| crystal | space group | functional | E_f [eV per atom] |
|---|---|---|---|
| intermetallic Y2NiAu | P2_1/m | ML-r2SCAN | -0.65 |